P63/mmc NbSe2(0001) on Imma Zn2SnO4(001) [spinel (100)] by ML-r²SCAN+rVV10 (remark: this method failed a lab check) => interface separation energy 0.58 J/m^2
cubic Li₂Te(111) covered by tetragonal BaNb₇O₉(001) by ML-r²SCAN+rVV10 (remark: this method failed a lab check) => interface separation energy 0.81 J/m^2
pyroxene-type BiGaO₃(001) covered by cubic ZrN(100) by ML-r²SCAN+rVV10 (remark: this method failed a lab check) => interface separation energy 1.67 J/m^2
tetragonal FePt(100) covered by tetragonal TaO₂(100) by ML-r²SCAN+rVV10 (remark: this method failed a lab check) => interface separation energy 2.00 J/m^2
β-Mo₂N(001) covered by orthorhombic HfSi₂(021), lattice match 2 by ML-r²SCAN+rVV10 (remark: this method failed a lab check) => interface separation energy 2.80 J/m^2
I41/amd Sn(100) on Pc Ag2ZnSiS4(010) by ML-r²SCAN+rVV10 (remark: this method failed a lab check) => interface separation energy 0.48 J/m^2
Fm-3m YH2(111) on Pnma LaGaO3(110) by ML-r²SCAN+rVV10 (remark: this method failed a lab check) => interface separation energy 1.49 J/m^2
orthorhombic BaTiO₃(010) covered by orthorhombic BaZnF₄(010), lattice match 2 by ML-r²SCAN+rVV10 (remark: this method failed a lab check) => interface separation energy 0.92 J/m^2
tetragonal BiOF(001) covered by TiSi₂(021) (Cmcm) by ML-r²SCAN+rVV10 (remark: this method failed a lab check) => interface separation energy 0.59 J/m^2
orthorhombic SiSe₂(010) covered by rhombohedral SrNiF₆(11-20) by ML-r²SCAN+rVV10 (remark: this method failed a lab check) => interface separation energy 0.29 J/m^2
cubic Pd₃Sn(100) covered by trigonal CaMg₂N₂(0001) by ML-r²SCAN+rVV10 (remark: this method failed a lab check) => interface separation energy 1.91 J/m^2
cubic RuAl(111) covered by cubic Ca(111) by ML-r²SCAN+rVV10 (remark: this method failed a lab check) => interface separation energy 2.95 J/m^2